Machine-learning estimates, not calculations

Task: estimate the ML-estimated r²SCAN result for Y migration by the interstitial mechanism in SiO2 (space group P3221) (α-quartz, charge +3).
Answer: migration barrier 0.49 eV

Task: estimate the estimated HSE06 result for the Se-Li pair (Se_O–Li_i) in hexagonal La2O3 (space group P-3m1) (remark: shallow levels aren't counted).
Answer: transition level above valence band (+5/+3) 0.87 eV

Q: What does estimated HSE06 give for Sc on Ga's site next to interstitial O in wurtzite GaN (space group P63mc) (remark: shallow levels aren't counted)?
A: The transition level above valence band (0/-2) is 2.49 eV.

Task: estimate the ML-estimated HSE06 result for the Li-vacancy pair (LiAl–VO) in θ-Al2O3 (space group C2/m) (remark: shallow levels aren't counted).
Answer: transition level above valence band (+1/0) 0.43 eV

Q: What does estimated HSE06 give for the Ge-Li pair (Ge_Ga–Li_i) in GaAs?
A: The binding energy (positive if they attract) (Fermi level at mid-gap) is -0.36 eV.

Q: What does ML-HSE06 give for Be on Cu's site next to Cl on O's site in Cu2O (space group Pn-3m)?
A: The binding energy (positive if they attract) (Fermi level at the valence band's top) is -0.82 eV.

Q: What does ML-predicted HSE06 give for the Cl-Li pair (Cl_i–Li_i) in monoclinic ZrO2 (remark: shallow levels aren't counted)?
A: The transition level above valence band (+1/0) is 3.28 eV.

Q: What does ML-estimated HSE06 give for the N-P pair (NSe–PSe) in 2H-WSe2?
A: The binding energy (positive if they attract) (between neutral defects) is 0.37 eV.

Task: estimate the estimated HSE06 result for interstitial K next to interstitial O in CaF2 (space group Fm-3m).
Answer: binding energy (positive if they attract) (between neutral defects) 5.97 eV

Task: estimate the estimated r²SCAN result for B migration by the interstitial mechanism in GeO2 (space group P3121) (α-quartz, charge +3).
Answer: migration barrier 0.75 eV

Q: What does ML-HSE06 give for the As-Si pair (As_C–Si_i) in 3C-SiC (space group F-43m)?
A: The binding energy (positive if they attract) (As_C(+1) + Si_i(0) → As_C–Si_i(+1)) is -0.02 eV.

Task: estimate the ML-estimated HSE06 result for Ge on La's site next to P on Al's site in rhombohedral LaAlO3 (space group R-3c) (remark: shallow levels aren't counted).
Answer: transition level below conduction band (+3/+1) 2.03 eV